Surrogate-model predictions

At the ML-predicted r2SCAN+rVV10 level, cubic YZn (111) on top of trigonal CaCd2As2 (10-11) (remark: this method failed a lab check: work of separation) shows an ideal work of separation of 1.72 J/m^2.

At the ML-predicted r2SCAN+rVV10 level, face-centered cubic Ag (110) on top of tetragonal AlGaAs2 (112) [zincblende (110)] (remark: this method failed a lab check: work of separation) shows an ideal work of separation of 1.14 J/m^2.

According to ML-predicted r2SCAN+rVV10, tetragonal TiH2 (101) on top of orthorhombic Ni3B (001) has an ideal work of separation of 3.5 J/m^2.

According to ML-predicted r2SCAN+rVV10, orthorhombic TiGe2 (001) on top of MAX-phase Ti2AlN (0001) has an ideal work of separation of 4.81 J/m^2.